Cs2In4As3S12 in P4/nnc, P_{S} by ML-HSE06 (remark: further charges may be stable) -> (+/0) charge transition level above the VBM 0.85 eV
LaCOB in Cm, As_{O} by ML-DD-RSH-CAM (remark: further charges may be stable) -> (+/0) charge transition level above the VBM 3.92 eV
Fe3Al2Si3 in P-1, P_{Si} by ML-r²SCAN with HSE06 band edges (remark: further charges may be stable) -> (+/0) charge transition level above the VBM 0.74 eV
ordered Sc0.25Ga0.75N in Cm, P_{N} by ML-r²SCAN with HSE06 band edges (remark: further charges may be stable) -> (+/0) charge transition level above the VBM 0.68 eV
tantalum oxytrifluoride in P-31m, O_{i} by ML-HSE06 (remark: further charges may be stable) -> (+/0) charge transition level above the VBM 1.95 eV
Ti2Ni2GaSb in I-42d, H_{i} by ML-HSE06 (remark: further charges may be stable) -> (+/0) charge transition level above the VBM 0.67 eV
YAsSe3 in P2_1/c, V_{Se} by ML-r²SCAN+rVV10 with HSE06 band edges (remark: further charges may be stable) -> (+/0) charge transition level above the VBM 0.56 eV
AgZn3AlS5 in P1, Zn_{Ag} by ML-HSE06 (remark: further charges may be stable) -> (+/0) charge transition level above the VBM 3.18 eV
SrAl2O(BO3)2 in R32, O_{i} by ML-HSE06 (remark: further charges may be stable) -> (+/0) charge transition level above the VBM 0.78 eV
Nb2Pd3Se8 in Pbam, Al_{i} by ML-r²SCAN with HSE06 band edges (remark: further charges may be stable) -> (+/0) charge transition level above the VBM 0.93 eV
AgBiSCl2 in Cmcm, Hg_{Ag} by ML-HSE06 (remark: further charges may be stable) -> (+/0) charge transition level above the VBM 1.83 eV
MgZr2O5 in Cmcm, V_{O} by ML-r²SCAN with HSE06 band edges (remark: further charges may be stable) -> (+/0) charge transition level above the VBM 4.44 eV
beta-Ca3Al2N4, C_{N} by ML-HSE06 (remark: further charges may be stable) -> (+/0) charge transition level above the VBM 0.55 eV
Na2GaF5 in Cmcm, V_{F} by ML-r²SCAN with HSE06 band edges (remark: further charges may be stable) -> (+/0) charge transition level above the VBM 6.06 eV
monoclinic lithium nitridoborate, Si_{N} by ML-HSE06 (remark: further charges may be stable) -> (+/0) charge transition level above the VBM 1.96 eV
SiB2O5 in C222_1, H_{i} by ML-HSE06 (remark: further charges may be stable) -> (+/0) charge transition level above the VBM 4.67 eV